Surrogate-model predictions

{"formula": "zinc-blende ZnS", "sg": "F-43m", "case": "F on S's site next to interstitial K", "xc": "ML-predicted hybrid DFT (HSE06)", "association energy for (F_S-K_i)^{••} from F_S^{•} + K_i^{•} (positive = bound) [eV]": -0.05}
{"formula": "sinoite (Si2N2O)", "case": "Hf_Si–Sn_Si", "xc": "surrogate hybrid DFT (HSE06)", "association energy for (Hf_Si-Sn_Si)′′ from Hf_Si^{×} + Sn_Si′′ (positive = bound) [eV]": 0.54}
{"formula": "zinc-blende BAs", "case": "Cl_As–Ti_B", "xc": "ML-estimated hybrid DFT (HSE06)", "association energy for Fermi level at the valence band maximum (positive = bound) [eV]": -0.29}
{"formula": "tetragonal rutile SnO2", "case": "Ag_Sn–N_O", "xc": "surrogate hybrid DFT (HSE06)", "association energy for (Ag_Sn-N_O)′′′ from Ag_Sn′′′ + N_O^{×} (positive = bound) [eV]": 0.12}
{"formula": "monoclinic HfO2", "sg": "P21/c", "case": "Li on Hf's site next to Li on Hf's site", "xc": "ML-estimated hybrid DFT (HSE06)", "association energy for (Li_Hf-Li_Hf)^{•} from Li_Hf^{×} + Li_Hf^{•} (positive = bound) [eV]": 1.13}
{"formula": "zinc-blende Si0.5Ge0.5", "case": "Pd_Ge–S_Ge, alloy in an ordered configuration", "xc": "ML-hybrid DFT (HSE06)", "association energy for neutral defects (positive = bound) [eV]": 1.29}
{"formula": "wurtzite ZnO", "case": "Li_Zn–Te_O", "xc": "ML-predicted hybrid DFT (HSE06)", "association energy for Fermi level at the conduction band minimum (positive = bound) [eV]": 0.35}
{"formula": "alpha-quartz SiO2", "sg": "P3221", "case": "B_Si–Fe_i", "xc": "ML-predicted hybrid DFT (HSE06)", "association energy for (B_Si-Fe_i)^{×} from B_Si′ + Fe_i^{•} (positive = bound) [eV]": 1.79}
{"formula": "alpha-Al2O3", "sg": "R-3c", "case": "Fe on Al's site next to interstitial C", "xc": "ML-predicted hybrid DFT (HSE06)", "association energy for (Fe_Al-C_i)^{×} from Fe_Al^{×} + C_i^{×} (positive = bound) [eV]": 1.38}
{"formula": "wurtzite BeO", "case": "Br_O–Na_Be", "xc": "ML-predicted hybrid DFT (HSE06)", "association energy for Fermi level at the valence band maximum (positive = bound) [eV]": 1.36}
{"formula": "wurtzite GaN", "sg": "P63mc", "case": "Lu on Ga's site next to interstitial Fe", "xc": "surrogate hybrid DFT (HSE06)", "association energy for Fermi level at the valence band maximum (positive = bound) [eV]": 0.21}
{"formula": "2H-AlN", "case": "Mn_Al–S_N", "xc": "estimated hybrid DFT (HSE06)", "association energy for (Mn_Al-S_N)′ from Mn_Al′ + S_N^{×} (positive = bound) [eV]": 0.92}
{"formula": "anatase TiO2", "sg": "I41/amd", "case": "F on O's site next to P on Ti's site", "xc": "ML-hybrid DFT (HSE06)", "association energy for (F_O-P_Ti)^{×} from F_O^{•} + P_Ti′ (positive = bound) [eV]": 0.28}
{"formula": "zinc-blende GaP", "sg": "F-43m", "case": "Al_Ga–Te_P", "xc": "estimated hybrid DFT (HSE06)", "association energy for (Al_Ga-Te_P)^{•} from Al_Ga^{×} + Te_P^{•} (positive = bound) [eV]": 0.01}
{"formula": "InGaZnO4", "sg": "P2/m", "case": "Ca on Zn's site next to Mg on Ga's site, an ordered alloy", "xc": "ML-estimated hybrid DFT (HSE06)", "association energy for neutral defects (positive = bound) [eV]": 0.11}
{"formula": "monoclinic ZrO2", "case": "Si_Zr–W_Zr", "xc": "ML-hybrid DFT (HSE06)", "association energy for neutral defects (positive = bound) [eV]": 0.13}